Properties predicted by machine learning for materials that may not exist:

ML-r2SCAN predicts that Ca1 Ho1 Ir1 [P4̄m2, tetragonal] has a K0 of 66 GPa.
ML-r2SCAN gives HgGa₂Se₄ (mercury selenogallate) [I4̄, tetragonal] a K0 of 36.9 GPa.
ML-r2SCAN predicts that Ir4 Mo5 [I4/mmm, tetragonal] has a K0 of 322 GPa.
ML-r2SCAN gives Hf1 Sc1 Ti4 [P4/mmm, tetragonal] a K0 of 92 GPa.
ML-r2SCAN gives C6 Ti7 [R3̄, rhombohedral] a K0 of 226 GPa.
ML-r²SCAN+U gives Cs₂Ti₅O₁₁ (cesium pentatitanate) [P2₁/m, monoclinic] a K0 of 73 GPa.
ML-r2SCAN predicts that Fe3 Rh1 Ru2 [P4/mmm, tetragonal] has a K0 of 226 GPa.
ML-r2SCAN gives Pt3 Sb4 Sm3 [Fddd, orthorhombic] a K0 of 96 GPa.
ML-r²SCAN+rVV10 gives Cs1 Se3 Y1 Zn1 [P4̄3n, cubic] a K0 of 35.9 GPa.
ML-r2SCAN gives Ba10 Bi1 La3 O15 [Pm3̄m, cubic] a K0 of 81 GPa.
ML-r2SCAN predicts that C1 Se1 Y2 [I4₁/amd, tetragonal] has a K0 of 99 GPa.
ML-r²SCAN+rVV10 predicts that As3 Mg1 Sn3 [Pmn2₁, orthorhombic] has a K0 of 43.1 GPa.
ML-r²SCAN+rVV10 predicts that Na3 Sc2 Te6 Y1 [C2/m, monoclinic] has a K0 of 36.2 GPa.
ML-r2SCAN predicts that LiH (lithium hydride) [P6₃mc, hexagonal] has a K0 of 29.5 GPa.
ML-r²SCAN+rVV10 gives Ga5 Hf1 La4 O22 Sr2 Y3 [R3m, rhombohedral] a K0 of 174 GPa.
ML-r²SCAN+rVV10 predicts that Ge1 Pd1 Te3 [R3̄m, rhombohedral] has a K0 of 41.4 GPa.
ML-r²SCAN+D4 gives F2 Ge2 Se1 [R3m, rhombohedral] a K0 of 21.2 GPa.
ML-r2SCAN predicts that Os1 Pa1 Sb1 [F4̄3m, cubic] has a K0 of 154 GPa.
ML-r2SCAN predicts that Ag3 O7 Re1 [Cmcm, orthorhombic] has a K0 of 95 GPa.
ML-r2SCAN predicts that Al2 Cu2 Mn2 Sn2 Sr1 [P4mm, tetragonal] has a K0 of 70 GPa.
ML-r²SCAN+rVV10 predicts that C₂₀H₂₈Na₂O₂₆Zn [C2/m, monoclinic] has a K0 of 26.4 GPa.
ML-r2SCAN gives O3 Ra1 Zr1 [R3̄c, rhombohedral] a K0 of 155 GPa.
ML-r2SCAN predicts that GeIn4O7 [P-1] has a K0 of 123 GPa.
ML-r²SCAN+rVV10 gives ordered IrSi₀.₅Ge₀.₅ [Pmn2₁, orthorhombic] a K0 of 207 GPa.
ML-r2SCAN gives Mn2Pd3CuSi4 [P-4m2] a K0 of 140 GPa.
ML-r²SCAN+D4 gives Li2GdAsS4 [P21] a K0 of 39.8 GPa.
ML-r2SCAN gives Au1 Cu5 Ga7 [Pmma, orthorhombic] a K0 of 110 GPa.
ML-r²SCAN+rVV10 gives Gd2 Ge7 O29 Se2 Ta7 [P2₁/m, monoclinic] a K0 of 84 GPa.
ML-r2SCAN gives BaBe15O16 [R3m] a K0 of 193 GPa.
ML-r²SCAN+U predicts that Sn2WO6 [C2/m] has a K0 of 204 GPa.
ML-r2SCAN gives K2 O26 Pd1 Te8 [P1̄, triclinic] a K0 of 92 GPa.
ML-r2SCAN gives Se8 Tm1 V5 [C2/m, monoclinic] a K0 of 67 GPa.